According to an ML model of the study of adsorption in HSE06 (starting from r2SCAN+rVV10's structures), the (110) facet of CuGaMgSc in F-43m, no. 216 has an adsorption energy of H by HSE06 of -0.81 eV. According to ML-RPBE, the (10-10) facet of ordered Ba₀.₇₅Ca₀.₂₅Zn₂ in P3m1, no. 156 has an adsorption energy of CO by RPBE of -0.76 eV. According to an ML model of the study of adsorption in HSE06+D4 (starting from r2SCAN's structures), the (10-10) facet of AsN₂Ti₃ in P6₃/mmc, no. 194 has an adsorption energy of N by HSE06+D4 of -0.33 eV. At the ML model of the study of adsorption in HSE06+D4 (starting from r2SCAN's structures) level, the (112) facet of Al₄CuRh₃ in I4/mmm, no. 139 shows an adsorption energy of H by HSE06+D4 of -0.64 eV. According to an ML model of the study of adsorption in HSE06 (starting from r2SCAN's structures), the (010) surface of Sr2GeO4 in Pna21 has an adsorption energy of OH by HSE06 of 1.25 eV. At the ML-RPBE level, the (10-10) facet of PRb₃ in P6₃/mmc, no. 194 shows an adsorption energy of OH by RPBE of -0.70 eV. According to ML-RPBE, the (101) facet of AlN₃Sr₃ in Pnma, no. 62 has an adsorption energy of O by RPBE of -0.38 eV. At the ML-RPBE level, the (201) facet of FeGe₂Hg₂P₃ in C2, no. 5 shows an adsorption energy of N by RPBE of 0.72 eV. According to ML-r²SCAN, the (211) facet of Rh₄Sn₆Zr in I-42m, no. 121 has an adsorption energy of H by r2SCAN of -0.54 eV. According to an ML model of the study of adsorption in HSE06 (starting from r2SCAN+rVV10's structures), the (010) facet of GeLi₂MgS₄ in Pmn2₁, no. 31 has an adsorption energy of CO by HSE06 of -0.25 eV. According to an ML model of the study of adsorption in HSE06+D4 (starting from r2SCAN's structures), the (011) surface of Ba2SrSiO in Pnma has an adsorption energy of H by HSE06+D4 of -0.58 eV. According to ML-BEEF-vdW, on RPBE's structures, the (111) facet of CuMoRu₂ in Fm-3m, no. 225 has an adsorption energy of CO by BEEF-vdW of -1.95 eV.